# Learned estimates of DFT results for materials that may not exist

Task: estimate the ML-RPBE result for the (10-10) surface of Ni3PdP2 (P-62m).
Answer: energy of adsorption of CO (GGA-RPBE) -1.0 eV

Task: estimate the ML model of the study of adsorption in HSE06 (starting from r2SCAN's structures) result for LuZr₃O (1 3 0) (Cmcm, orthorhombic).
Answer: HSE06 adsorption energy of O -3.5 eV

Task: estimate the ML-RPBE result for GaZn₄Y₅ (1 1 1) (P4/mmm, tetragonal).
Answer: DFT-RPBE adsorption energy E_ads of H -0.6 eV

Q: What does ML-r2SCAN meta-GGA give for Pt₃Se₂ (0 0 1) (P2₁/c, monoclinic)?
A: The energy of hydrogen adsorption with the regularized-restored SCAN (r²SCAN) functional is -0.2 eV.